These calculated values have been blurred a little, so none is exact.

The value we adopt for the approximate HSE06 binding energy E$_{b}$ (As$_{\mathrm{Ge}}^{•}$ + Sb$_{\mathrm{Ge}}^{•}$ ⇌ (As$_{\mathrm{Ge}}$–Sb$_{\mathrm{Ge}}$)$^{••}$, energy released on pairing) of the As–Sb complex (As$_{\mathrm{Ge}}$–Sb$_{\mathrm{Ge}}$) in tetragonal GeO$_{2}$ is -0.2 eV.
The approximate r²SCAN number for the binding energy E$_{b}$ (N$_{\mathrm{O}}$′ + V$_{\mathrm{O}}^{×}$ ⇌ (N$_{\mathrm{O}}$–V$_{\mathrm{O}}$)′, energy released on pairing) of the N–vacancy complex (N$_{\mathrm{O}}$–V$_{\mathrm{O}}$) in theta-Al$_{2}$O$_{3}$ (C2/m) is -0.16 eV.
Entry for the S–Zn complex (S$_{\mathrm{P}}$–Zn$_{\mathrm{In}}$) in zincblende InP: approximate HSE06 binding energy E$_{b}$ (p-type limit, E$_{F}$ = E$_{v}$, energy released on pairing) = about 0.3 eV.
We report the approximate PBE0 binding energy E$_{b}$ (P$_{\mathrm{Si}}$′ + P$_{\mathrm{Si}}$′ ⇌ (P$_{\mathrm{Si}}$–P$_{\mathrm{Si}}$)′′, energy released on pairing) for the P–P complex (P$_{\mathrm{Si}}$–P$_{\mathrm{Si}}$) in alpha-quartz SiO$_{2}$ (remark: the host may rearrange around P_Si–P_Si(-2)) as about 0.78 eV.
Approximate HSE06 predicts the binding energy E$_{b}$ (n-type limit, E$_{F}$ = E$_{c}$, energy released on pairing) for the Ge–H complex (Ge$_{\mathrm{In}}$–H$_{\mathrm{i}}$) in cubic In$_{2}$O$_{3}$ to be about -0.1 eV.
For the binding energy E$_{b}$ (P$_{\mathrm{S}}$′ + Ti$_{\mathrm{Mo}}^{×}$ ⇌ (P$_{\mathrm{S}}$–Ti$_{\mathrm{Mo}}$)′, energy released on pairing) for the P–Ti complex (P$_{\mathrm{S}}$–Ti$_{\mathrm{Mo}}$) in 2H-MoS$_{2}$ (P6$_{3}$/mmc), the approximate r²SCAN value is about -0.41 eV.
Using approximate HSE06, we find that the binding energy E$_{b}$ (Hf$_{\mathrm{Al}}^{•}$ + Mg$_{\mathrm{Al}}^{•}$ ⇌ (Hf$_{\mathrm{Al}}$–Mg$_{\mathrm{Al}}$)$^{••}$, energy released on pairing) for the Hf–Mg complex (Hf$_{\mathrm{Al}}$–Mg$_{\mathrm{Al}}$) in rhombohedral LaAlO$_{3}$ (R$\bar{3}$c) is -0.3 eV.
When Mg on Si's site next to interstitial F in alpha-quartz SiO2 (P3221) (remark: Mg_Si–F_i can rearrange into a lower defect; F_i can rearrange into a lower defect) is treated with approximate PBE0, the binding energy E$_{b}$ (Mg$_{\mathrm{Si}}$′ + F$_{\mathrm{i}}$′ ⇌ (Mg$_{\mathrm{Si}}$–F$_{\mathrm{i}}$)′′, energy released on pairing) is 0.58 eV.
The approximate PBE0 binding energy E$_{b}$ (Al$_{\mathrm{Zr}}^{×}$ + Ga$_{\mathrm{Hf}}^{•}$ ⇌ (Al$_{\mathrm{Zr}}$–Ga$_{\mathrm{Hf}}$)$^{•}$, energy released on pairing) for the Al–Ga complex (Al$_{\mathrm{Zr}}$–Ga$_{\mathrm{Hf}}$) in ordered Hf$_{0.5}$Zr$_{0.5}$O$_{2}$ (Pc, chemically ordered alloy) (remark: the host may rearrange around Al_Zr–Ga_Hf(+1); the host may rearrange around Ga_Hf(+1)) is about 1.33 eV.
The binding energy E$_{b}$ (F$_{\mathrm{C}}^{••}$ + V$_{\mathrm{Si}}^{×}$ ⇌ (F$_{\mathrm{C}}$–V$_{\mathrm{Si}}$)$^{••}$, energy released on pairing) for the F–vacancy complex (F$_{\mathrm{C}}$–V$_{\mathrm{Si}}$) in 4H-SiC (remark: v_Si can rearrange into a lower defect), according to approximate r²SCAN, is 4.06 eV.
Result for C on Si's site next to vanadium (V, which isn't a vacancy) on Si's site in 4H-SiC (P63mc), approximate HSE06 level, binding energy E$_{b}$ (p-type limit, E$_{F}$ = E$_{v}$, energy released on pairing): 0.04 eV.
The entry for the In–Zn complex (In$_{\mathrm{Ga}}$–Zn$_{\mathrm{Ga}}$) in wurtzite GaN records the approximate HSE06 binding energy E$_{b}$ (n-type limit, E$_{F}$ = E$_{c}$, energy released on pairing) as 0.0 eV.
Density functional theory with approximate HSE06 puts the binding energy E$_{b}$ (E$_{F}$ = E$_{v}$ + E$_{g}$/2, energy released on pairing) for the Cl–F complex (Cl$_{\mathrm{O}}$–F$_{\mathrm{O}}$) in wurtzite ZnO (P6$_{3}$mc) at -0.33 eV.
For the binding energy E$_{b}$ (p-type limit, E$_{F}$ = E$_{v}$, energy released on pairing) for the C–vacancy complex (C$_{\mathrm{B}}$–V$_{\mathrm{B}}$) in h-BN (remark: v_B can rearrange into a lower defect), the approximate HSE06 value is 0.19 eV.
